Machine-learning estimates, not calculations

Crystal & Functional & Remark & Work of separation [J/m²] \\
\hline
ZrSi(111) [Cmcm]/V$_{2}$AlC(10-10) [P6$_{3}$/mmc] interface & surrogate r²SCAN+rVV10 & - & 2.02 \\
Rh(001)/NaF(110) (rock salt type) & surrogate r²SCAN+rVV10 & this method failed a lab check: a work of adhesion's change between two substrates & 0.74 \\
HfH$_{2}$(101) [I4/mmm]/Cu$_{2}$ZnSnS$_{4}$(100) [I-4] interface & surrogate r²SCAN+rVV10 & this method failed a lab check: work of separation & 1.74 \\
Fd-3m LaRh2(100) on Pnma NaMgF3(010) & surrogate r²SCAN+rVV10 & this method failed a lab check: work of separation & 0.92 \\
ScNi$_{2}$(111) [Fd-3m]/WN(10-12) [P-6m2] interface & surrogate r²SCAN+rVV10 & - & 4.5 \\
Bi(01-12) [R-3m]/NiSi(011) [Pnma] interface & surrogate r²SCAN+rVV10 & - & 1.33 \\
La$_{2}$Hf$_{2}$O$_{7}$(110) [Fd-3m]/CdSe(110) [F-43m] interface & surrogate r²SCAN+rVV10 & - & 0.51 \\
YIr$_{2}$(110) [Fd-3m]/Re(10-10) [P6$_{3}$/mmc] interface & surrogate r²SCAN+rVV10 & - & 4.65 \\
Cd(10-10) [P6$_{3}$/mmc]/CoSi$_{2}$(110) [Fm-3m] interface & surrogate r²SCAN+rVV10 & - & 1.79 \\
SrPd$_{5}$(10-10) [P6/mmm]/Bi(0001) [R-3m] interface & surrogate r²SCAN+rVV10 & - & 2.11 \\
AgAuF$_{4}$(112) [I4/mcm]/Si(111) [Fd-3m] interface & surrogate r²SCAN+rVV10 & - & 3.93 \\
Y$_{3}$Ge$_{5}$(011) [Fdd2]/TbMg(100) [Pm-3m] interface & surrogate r²SCAN+rVV10 & - & 2.3 \\
CuTe(001) [Pmmn]/NbGe$_{2}$(10-10) [P6$_{2}$22] interface & surrogate r²SCAN+rVV10 & - & 1.18 \\
PtAl(110) [P2$_{1}$3]/PbBrF(001) [P4/nmm] interface & surrogate r²SCAN+rVV10 & this method failed a lab check: work of separation & 0.56 \\
RuAl(100) [Pm-3m]/V$_{3}$B$_{4}$(112) [Immm] interface & surrogate r²SCAN+rVV10 & - & 5.54 \\
film of C2/c BiVO4(010) on R-3 BaSnF6(10-10) & surrogate r²SCAN+rVV10 & - & 0.49 \\